Estimates, from a fitted model

Columns: ML-estimated elastic constant C11 [GPa]; ML-estimated Debye temperature [K]; ML-estimated thermal conductivity [W/(cm K)]
K4AlF7 | 69 352 0.0169
Yb0.85Tm0.15 | 29.3 119 0.0122
Ho2Ge2BiIO8 | 166 313 0.0147
Lu3Cr0.4Mn2.6Ga2Si | 166 300 0.0229
PrMnFe11 | 175 369 0.116
Mg0.96Mn0.04O2H2 | 156 570 0.129
La0.97Y0.03AlO3 | 339 565 0.088
Ti3Al4.75Bi2.25 | 158 319 0.079
Co2Ni5 | 280 465 1.38
Rb2GeCl6 | 18.3 166 0.0091
CaMgAg2F6 | 125 337 0.0127
VOs2 | 484 387 0.228
B0.06Mo0.94 | 455 449 0.72
TlAl | 63 131 0.52
NdTl2InS4 | 69 194 0.0076
Mo3As7 | 259 411 0.079